Predictions of a model fitted to DFT for possibly hypothetical materials:

[ML-r²SCAN] CaB2O4 (No. 15): low-frequency dielectric constant = 8